Machine-learning estimates, not calculations

| Compound | Method | Remark | Interfacial work of separation [J m⁻²] |
|---|---|---|---|
| MoC (101̄0)/Ni (001) interface | estimated r²SCAN+rVV10 | this method has passed no lab check, and failed one on pairs that react | 4.93 |
| Pt₂Si (101) [I4/mmm] covered by V₃B₄ (001) [Immm] | estimated r²SCAN+rVV10 | - | 3.94 |
| Gd₃NbO₇ (111) [Cmcm] covered by SrSn (111) [Cmcm] | estimated r²SCAN+rVV10 | this method failed a lab check: work of separation | 1.13 |
| PbO (100) [Pbcm] covered by Th (111) [Fm3̄m] | estimated r²SCAN+rVV10 | this method failed a lab check: work of separation | 0.76 |
| CaI₂ (0001) [P3̄m1] covered by BeF₂ (101̄1) [P3₁21] | estimated r²SCAN+rVV10 | - | 0.17 |
| P63mc ZnS(0001)A [4H polytype] on Cmcm La3TaO7(110) | estimated r²SCAN+rVV10 | - | 1.48 |
| InP (110) [F4̄3m] covered by VB (001) [Cmcm] | estimated r²SCAN+rVV10 | this method failed a lab check: work of separation | 2.41 |
| Mo₅Si₃ (101) [I4/mcm] covered by Cu₂SnTe₃ (010) [Imm2] | estimated r²SCAN+rVV10 | - | 2.13 |
| Pd₃S (001) [Cmcm] covered by YIr₂ (100) [Fd3̄m] | estimated r²SCAN+rVV10 | - | 3.67 |
| Ca(111) on N-ended Ta2N(−12−11) (ε-Fe2N structure) | estimated r²SCAN+rVV10 | this method has passed no lab check, and failed one on pairs that react | 1.99 |
| Rb₂PbCl₆ (111) [Fm3̄m] covered by Rb₂Te (111) [Fm3̄m] | estimated r²SCAN+rVV10 | - | 0.42 |
| F-43m ZnSe(100) on Cmc21 Ca3Ti2O7(100) | estimated r²SCAN+rVV10 | - | 1.13 |
| SrTa₂O₆ (100) [Pnma] covered by IrO₂ (100) [P4₂/mnm] | estimated r²SCAN+rVV10 | this method failed a lab check: work of separation | 1.93 |
| YCu₅ (101̄0) [P6/mmm] covered by Au (100) [Fm3̄m] | estimated r²SCAN+rVV10 | - | 3.29 |
| ScAs (100) [Fm3̄m] covered by Nb₂AlC (0001) [P6₃/mmc] | estimated r²SCAN+rVV10 | - | 3.22 |
| CdF₂ (110) [Fm3̄m] covered by Li₃N (101̄0) [P6/mmm] | estimated r²SCAN+rVV10 | - | 1.97 |